Surrogate-model predictions

β-Si3N4 [P63/m], complex of a P atom occupying a N site and Y at a Si site | estimated HSE06 | binding energy (attraction positive) for P_N(+1) + Y_Si(0) → P_N–Y_Si(+1) 2.03 eV
4H-SiC, Si on the C sublattice adjacent to the V_C defect | surrogate HSE06 | complex binding energy for total charge 0 1.21 eV
HfO2 [Pca21], C migration by the vacancy mechanism, polar orthorhombic, on O's site, paired with a vacancy of O, charge +2 | surrogate HSE06 | migration barrier 1.52 eV
hexagonal La2O3, Ag_La-C_O complex | estimated HSE06 | complex binding energy for total charge 0 1.88 eV
HfZrO4 [Pc], La replacing a Zr atom next to a Hf vacancy, an ordered alloy | ML-HSE06 | fixed-charge binding energy (q = -2) 0.68 eV
ZrO2 [P21/c], Co_int(+2), monoclinic | surrogate HSE06 | migration barrier 3.15 eV
Si [Fd-3m], Ga(i)(+3), diamond-cubic | ML-r2SCAN | migration enthalpy 0.96 eV
theta-Al2O3, B on Al's site next to B on Al's site | ML-HSE06 | binding energy of the complex formed via B_Al(0) + B_Al(+1) → B_Al–B_Al(+1) 0.45 eV
cubic BN, Li substituting for B next to substitutional Y on the B sublattice | ML-estimated HSE06 (remark: shallow levels aren't counted) | -1/-2 thermodynamic level below the CBM 3.31 eV
zinc-blende GaAs [F-43m], nearest-neighbour pair of Ti on the Ga sublattice and a single B atom replacing Ga | ML-HSE06 | binding energy for E_F pinned at mid-gap 0.03 eV
rhombohedral perovskite LaAlO3, As on Al's site next to Li on La's site | surrogate HSE06 (remark: shallow levels aren't counted) | energy of the -2/-4 transition above the valence band top 5.04 eV
wurtzite GaN, one H atom in an interstitial position with one Ga atom in an interstitial position as its nearest neighbour | ML-HSE06 (remark: shallow levels aren't counted) | transition level above valence band (+2/0) 2.55 eV